compound; space group; system; theory; remark; result
Mn3Te4S2; P3m1; -; ML-r2SCAN+rVV10; -; formation energy from the elements -0.50 eV/atom
K4Mg3H10; I4/mmm; -; ML-r2SCAN+rVV10; -; bulk modulus 30.7 GPa
EuBiGaAlO6; F-43m; -; ML-DFT-r2SCAN; -; optical dielectric constant calculated with r2SCAN 5.79
a-Ag0.14Sb0.12Te0.56S0.18; -; -; ML-r2SCAN+rVV10; a learned potential made the glass; mass density 5.84 g/cm^3
a-Si0.41As0.15Sb0.16Se0.28; -; -; ML-r2SCAN+rVV10; a learned potential made the glass; mass density 3.99 g/cm^3
titanium(0001)/1L-SnO junction; -; -; ML-r2SCAN+rVV10; -; rigid work of separation 1.74 J m⁻²
InAlAs (68.75% In)/aluminum antimonide heterojunction, (110) orientation, at the in-plane lattice constant of InAs0.5625P0.4375; -; -; ML-HSE06 + spin-orbit coupling; this method failed a lab check; conduction band step from the first layer to the second layer 0.78 eV
FrCr(SeO4)2; P63/mcm; -; ML-HSE06, on the structure from r2SCAN+U; -; ε∞ 2.77
KTaN2; Cmc21; C on the N site (C_N), growth conditions giving the lowest defect formation energy; ML-r2SCAN with HSE06 band edges; further charges may be stable; defect formation energy with EF halfway between the VBM and CBM 1.83 eV
P4/nmm LaOBr(001) on Fm-3m CaO(100), fit 2; -; -; ML-r2SCAN+rVV10; this method failed a lab check; ideal work of separation (W_sep) 0.28 J m⁻²
Zr2C; P42/mnm; (211) surface; ML-DFT-r2SCAN; -; electron work function 3.24 eV
Rh2PtIn3; P-3m1; -; ML-DFT-r2SCAN; -; formation energy from the elements -0.48 eV/atom
InAlP (37.5% In)/silicon heterojunction, (001) orientation, at the in-plane lattice constant of Ge; -; -; ML-HSE06 + spin-orbit coupling; this method failed a lab check; valence band step from the second layer to the first layer -0.62 eV
Hg0.5Mg0.5Te0.625Se0.375/InGaP (43.75% In) heterojunction, (001) orientation, at the in-plane lattice constant of GaAs; -; -; ML-HSE06 + spin-orbit coupling; this method failed a lab check; valence band step from the second layer to the first layer 0.59 eV
CaZn3O4; Cmmm; -; ML-DFT-HSE06; -; estimated band gap 2.85 eV
V2NiHgF10; P-1; -; ML-r2SCAN+rVV10; -; effective mass of electrons 9.2 m_0